ML-r2SCAN shifted to the HSE06 gap predicts that Cs3K3AlGaS6 (P21/c) has an optical anisotropy Δn in the long-wavelength limit of 0.0238.